| compound | space group | system | theory | remark | result |
|---|---|---|---|---|---|
| BaSiN2(010)/BeTe(110) heterojunction | - | - | ML-r2SCAN+rVV10 with HSE06 band edges | - | valence offset (film less substrate) 1.40 eV |
| RhIn2 | P21/c | In_Rh + Rh_In antisite pair, charge: 0 | ML-r2SCAN meta-GGA | - | energy to exchange two nearby atoms 2.42 eV |
| Ba on AlGaN2(0001) | - | - | ML-r2SCAN with HSE06 band edges | this method failed a lab check | electron barrier 0.59 eV |
| C13H13O5PW | P-1 | W monovacancy, growth conditions most conducive to defect formation | ML-r2SCAN with HSE06 band edges | further charges may be stable | formation energy with Fermi level in mid gap 3.34 eV |
| BaMg(SeO3)2 | P21/c | Cu atom occupying a Mg lattice site | ML-HSE06 hybrid DFT | further charges may be stable | transition level above valence band (0/-1) 3.19 eV |
| TiAl3(001) deposited on As2Te3(201) | - | - | ML-r2SCAN+rVV10 with HSE06 band edges | this method failed a lab check | electron barrier 0.18 eV |
| non-crystalline germanium-silicon (11 at.% Ge and 89 at.% Si) | - | - | ML-r2SCAN with HSE06's shift | a learned potential made the glass; this method failed a lab check | estimated Tauc gap 1.34 eV |
| CuPt2S4 | P2/m | H at an interstitial site | ML-DD-RSH-CAM | further charges may be stable | transition level above valence band (+1/0) 0.85 eV |
| FeTeWO6 | P42nm | - | ML-r2SCAN+U | - | shear modulus 58 GPa |
| KAsO3 | P21/c | - | ML-DD-r2SCANH with spin-orbit coupling | - | estimated band gap 8.07 eV |
| MgCdSiP3 | P21 | - | ML-r2SCAN and r2SCAN+rVV10 | - | static dielectric constant 11.4 |
| MnPt2O6 | P-31m | Pt vacancy diffusion, ion charge: 2, path: the easiest | ML-HSE06 on a learned potential's paths | - | migration barrier 3.00 eV |